# Properties predicted by machine learning (not first-principles results)

With ML-r²SCAN, we obtain for orthorhombic Ba2SiSb2As2 (#43) an ε∞ of 11.